ML-r2SCAN+rVV10 gives orthorhombic LaNiCu2 (Pmma) a tensile modulus of 78 GPa.
ML-HSE06 hybrid DFT predicts that tetragonal SrLiTeF (P4/nmm) has a reflectance R (hν < Eg) of 0.122.